# ML estimates for materials that may not exist

Task: estimate the ML-GW (G0W0 from r2SCAN) result for Li$_{12}$MgBe$_{2}$O$_{9}$ (R-3m, no. 166).
Answer: estimated band-gap energy 8.26 eV